Estimates, from a fitted model

# ML-estimated bulk modulus K [GPa]; ML-estimated highest zone-centre phonon frequency [meV]; ML-estimated volume per atom [Å³]; ML-estimated thermal conductivity [W/m·K]
CeIn5Ni 74 24.5 23.0 33
LuNi3 144 33.8 13.90 19
Rh3Y 164 29.4 16.57 24
BaFe3In6Pt2S15 56 46.4 21.4 1.2
Cu2.95S0.05N 113 81.2 13.71 4.8
Cd0.98Ga0.02 46.7 14.6 21.6 74
Mn2Mo4O 222 58.4 13.48 10
Yb4Ge3 63 27.1 24.0 1.5
Bi2EuMoO7 75 106 14.78 1.4
Pnma MnO4Tl 74 102 13.55 2.9
P42/mnm Sn0.95Ge0.05O2 213 98.9 11.68 59
B0.95Mn0.05I3 8.1 83.1 38.6 1.5
Rb2Co(CO3)2 43.2 179 14.58 1.9
EuN7ScSi4 188 128 11.19 9
ErIO 41.5 62.7 23.4 3.1
platinum monobromide 29.7 30.5 23.4 9